Properties predicted by machine learning for possibly hypothetical materials:

With ML-r²SCAN+rVV10 with HSE06 band edges, we obtain for tetragonal Hf2Si(001) on B1 MgO(100) (remark: this method failed a lab check) a φBn of 1.9 eV.